formula  space group  theory  Poisson's ratio
orthorhombic Au3LaPt2  Imm2, orthorhombic  ML-DFT (r2SCAN)  0.351
orthorhombic AsBrO  Pmmn, orthorhombic  ML-r2SCAN+U+rVV10  0.231
monoclinic Cu3Ni13RhTa4U3  P21/m, monoclinic  ML-DFT (r2SCAN)  0.336
orthorhombic ZrAs2 (zirconium diarsenide)  Pnma, orthorhombic  ML-DFT (r2SCAN)  0.231